Surrogate-model predictions

TiAl(101)/ScPO4(100) interface by ML-r²SCAN+rVV10 (remark: this method failed a lab check: a work of adhesion's change between two substrates) -> work of separation (WoS) 0.88 J/m²